K2PdTe2 in Immm, No. 71 / ML-DFT (r2SCAN) / modulus of rigidity 12.0 GPa
Ba4Sb2N in I4/mmm, No. 139 / ML-r²SCAN+rVV10 / modulus of rigidity 16.4 GPa
ScInHfS5 in R-3m, No. 166 / ML-r²SCAN+rVV10 / modulus of rigidity 20.9 GPa
Hf6RuPt in Pm-3, No. 200 / ML-DFT (r2SCAN) / modulus of rigidity 42.3 GPa